| Compound | Space group | Method | Estimated band gap [eV] |
|---|---|---|---|
| Ac<sub>2</sub>CuGeSe<sub>5</sub> | Cmc2<sub>1</sub>, no. 36 | ML-r2SCAN+rVV10 | 0.00 |